Machine-learning estimates, not calculations

[ML-predicted r2SCAN+rVV10] cubic CoSi2 (111) on a trigonal Sc2C (01-11) substrate: work of separation = 3.07 J m⁻²
[ML-predicted r2SCAN+rVV10] Pm-3n Nb3Ge(110) on I4/mmm Ba2HfS4(001) (remark: this method failed a lab check: work of separation): work of separation = 1.43 J m⁻²
[ML-predicted r2SCAN+rVV10] rhombohedral BaTiF6 (10-10) on a trigonal CaCd2P2 (0001) substrate: work of separation = 0.33 J m⁻²
[ML-predicted r2SCAN+rVV10] cubic ErSb (100) on a hexagonal CdS (10-10) substrate (remark: this method failed a lab check: work of separation): work of separation = 0.76 J m⁻²
[ML-predicted r2SCAN+rVV10] cubic Mo3Ga (110) on a cubic Bi4Si3O12 (110) substrate (remark: this method failed a lab check: work of separation): work of separation = 2.71 J m⁻²
[ML-predicted r2SCAN+rVV10] hexagonal C (0001) on a monoclinic HfTe3 (001) substrate: work of separation = 0.29 J m⁻²
[ML-predicted r2SCAN+rVV10] cubic BaSnO3 (110) on a tetragonal BaMoO4 (001) substrate: work of separation = 1.13 J m⁻²
[ML-predicted r2SCAN+rVV10] cuprite Cu2O (110) on a tetragonal SrS2 (112) substrate: work of separation = 1.77 J m⁻²